Surrogate-model predictions

| Compound | Symmetry | Case | Functional | Result |
|---|---|---|---|---|
| molybdenite (moly disulfide) | P6$_3$/mmc, hexagonal | C-Mn pair (C$_{\mathrm{S}}$–Mn$_{\mathrm{Mo}}$) | ML-estimated HSE06 | association energy (neutral pair from neutral constituents, energy cost of separating the pair) 0.52 eV |
| hexagonal La2O3 | P-3m1 | C on La's site next to N on O's site | ML-HSE06 | association energy (C$_{\mathrm{La}}^{+1}$ + N$_{\mathrm{O}}^{+3}$ → (C$_{\mathrm{La}}$–N$_{\mathrm{O}}$)$^{+4}$, energy cost of separating the pair) 2.02 eV |
| o-hafnium(IV) oxide | Pca2$_1$, orthorhombic | Sc-Se pair (Sc$_{\mathrm{Hf}}$–Se$_{\mathrm{O}}$) | ML-predicted HSE06 | association energy (Sc$_{\mathrm{Hf}}^{-1}$ + Se$_{\mathrm{O}}^{+2}$ → (Sc$_{\mathrm{Hf}}$–Se$_{\mathrm{O}}$)$^{+1}$, energy cost of separating the pair) 0.87 eV |
| bixbyite yttrium sesquioxide | - | C-In pair (C$_{\mathrm{O}}$–In$_{\mathrm{Y}}$) | estimated HSE06 | association energy (C$_{\mathrm{O}}^{+6}$ + In$_{\mathrm{Y}}^{0}$ → (C$_{\mathrm{O}}$–In$_{\mathrm{Y}}$)$^{+6}$, energy cost of separating the pair) 0.66 eV |
| ordered Hf$_{0.5}$Zr$_{0.5}$O$_2$ | Pc, monoclinic | Sr-Te pair (Sr$_{\mathrm{Hf}}$–Te$_{\mathrm{O}}$), an ordered alloy | surrogate HSE06 | association energy (Sr$_{\mathrm{Hf}}^{-2}$ + Te$_{\mathrm{O}}^{+2}$ → (Sr$_{\mathrm{Hf}}$–Te$_{\mathrm{O}}$)$^{0}$, energy cost of separating the pair) 1.44 eV |
| 2H-tungsten(IV) sulfide | - | Nb-Ti pair (Nb$_{\mathrm{W}}$–Ti$_{\mathrm{W}}$) | ML-predicted HSE06 | association energy (Nb$_{\mathrm{W}}^{-1}$ + Ti$_{\mathrm{W}}^{-1}$ → (Nb$_{\mathrm{W}}$–Ti$_{\mathrm{W}}$)$^{-2}$, energy cost of separating the pair) -0.58 eV |
| alpha-quartz germanium(IV) oxide | P3$_1$21, trigonal | Ca-F pair (Ca$_{\mathrm{Ge}}$–F$_{\mathrm{O}}$) | ML-estimated HSE06 | association energy (Ca$_{\mathrm{Ge}}^{0}$ + F$_{\mathrm{O}}^{+1}$ → (Ca$_{\mathrm{Ge}}$–F$_{\mathrm{O}}$)$^{+1}$, energy cost of separating the pair) 1.78 eV |
| zinc-blende SiGe | F-43m | B on Si's site next to P on Si's site, an ordered alloy | estimated HSE06 | association energy (B$_{\mathrm{Si}}^{-1}$ + P$_{\mathrm{Si}}^{+1}$ → (B$_{\mathrm{Si}}$–P$_{\mathrm{Si}}$)$^{0}$, energy cost of separating the pair) 0.28 eV |
| wurtzite aluminium nitride | P6$_3$mc, hexagonal | Be-Fe pair (Be$_{\mathrm{Al}}$–Fe$_{\mathrm{Al}}$) | estimated HSE06 | association energy (neutral pair from neutral constituents, energy cost of separating the pair) 0.29 eV |
| cubic boron nitride | - | Ag-Ga pair (Ag$_{\mathrm{B}}$–Ga$_{\mathrm{B}}$) | ML-HSE06 | association energy (Fermi level at the conduction band minimum, energy cost of separating the pair) -0.24 eV |
| diamond-cubic germanium | - | B-F pair (B$_{\mathrm{Ge}}$–F$_{\mathrm{i}}$) | ML-estimated HSE06 | association energy (B$_{\mathrm{Ge}}^{-1}$ + F$_{\mathrm{i}}^{+1}$ → (B$_{\mathrm{Ge}}$–F$_{\mathrm{i}}$)$^{0}$, energy cost of separating the pair) 0.72 eV |
| monoclinic zirconium(IV) oxide | P2$_1$/c, monoclinic | Cd-Te pair (Cd$_{\mathrm{Zr}}$–Te$_{\mathrm{O}}$) | ML-estimated HSE06 | association energy (neutral pair from neutral constituents, energy cost of separating the pair) 3.51 eV |